Approximate values from a learned model for possibly hypothetical materials:

crystal & space group & theory & ratio of absorption cross-section to particle volume for a small sphere suspended in water at wavelengths of 400 to 700 nm [μm²/μm³] \\
\hline
La$_2$Pd$_5$Sc$_{12}$ & R$\bar{3}$m & ML-r²SCAN & 21 \\